Crystal	Functional	Remark	Result
amorphous GaSbSe (atomic ratio Ga:Sb:Se = 10:9:81)	ML-hybrid DFT (HSE06)	a learned potential made the glass	estimated gap without tail states 1.70 eV
amorphous Si46La29Ti25 oxynitride with 23% N	ML-hybrid DFT (HSE06)	a learned potential made the glass	estimated gap with tail states 3.58 eV